ML estimates (not simulated directly).

Calculations on Ba5SrCa4Ga2Pd2 in P-6 with ML-r2SCAN yield a 633 nm reflectance of 57.2 %.
With ML-r2SCAN, we obtain for VRu2Si in Amm2 a 633 nm reflectance of 58.5 %.
With ML-r2SCAN, we obtain for La2Cu6P5 in I4/mmm a 633 nm reflectance of 44.2 %.
With ML-r2SCAN, we obtain for Ti4ZrAl3 in P4/mmm a 633 nm reflectance of 57.3 %.
Calculations on InNi8Ge2P2 in P4 with ML-r2SCAN yield a 633 nm reflectance of 57.6 %.
With ML-r²SCAN+rVV10, we obtain for Ag2CuAuO4 in Immm a 633 nm reflectance of 28.8 %.
Calculations on ScTiRh6 in P4/mmm with ML-r2SCAN yield a 633 nm reflectance of 67.8 %.
Calculations on V6AlAs in Pm-3 with ML-r2SCAN yield a 633 nm reflectance of 60.3 %.
Calculations on Nd2TiMn2Sn2As2 in P3m1 with ML-r2SCAN yield a 633 nm reflectance of 46.2 %.
Calculations on BaPd3Ge2 in P6/mmm with ML-r2SCAN yield a 633 nm reflectance of 50.7 %.
With ML-r2SCAN, we obtain for MgTiCuSn in P4mm a 633 nm reflectance of 54.2 %.
Calculations on InCo2 in P6/mmm with ML-r2SCAN yield a 633 nm reflectance of 58.3 %.